Surrogate-model predictions

estimated r²SCAN+rVV10 gives trigonal V6C5(0001) with a B2 NdZn(100) overlayer a work of separation W_sep of 3.81 J/m².
estimated r²SCAN+rVV10 gives Fm-3m ErAs(100) on Pnnm CuSe2(101) a work of separation W_sep of 0.88 J/m².
estimated r²SCAN+rVV10 predicts that a film of titanium aluminide (101) on baddeleyite-structured hafnium oxide (001) (remark: this method failed a lab check: a work of adhesion's change between two substrates) has a work of separation W_sep of 1.96 J/m².
estimated r²SCAN+rVV10 gives rhombohedral RbTbS2(10-14) with a trigonal germanium dioxide (10-10) overlayer a work of separation W_sep of 1.32 J/m².
estimated r²SCAN+rVV10 predicts that orthorhombic hafnium monosilicide (001) with an orthorhombic iridium monosilicide (011) overlayer has a work of separation W_sep of 2.81 J/m².
estimated r²SCAN+rVV10 gives Ti(0001) on B-ended ZrB2(0001) (aluminium diboride structure) (remark: this method has passed no lab check, and failed one on pairs that react) a work of separation W_sep of 7.07 J/m².
estimated r²SCAN+rVV10 predicts that face-centered cubic actinium(110) with a cubic iridium(100) overlayer has a work of separation W_sep of 4.1 J/m².
estimated r²SCAN+rVV10 predicts that orthorhombic calcium chloride (010) with a tetragonal Sr2Nb5O9(001) overlayer (remark: this method failed a lab check: work of separation) has a work of separation W_sep of 0.82 J/m².